A fitted model's guesses for known or invented materials (not simulated directly):

| formula | symmetry | functional | static refractive index n(0) |
|---|---|---|---|
| orthorhombic C₇H₄I₂O₂ | #19 | ML-r2SCAN+rVV10 shifted to the HSE06 gap | 1.94 |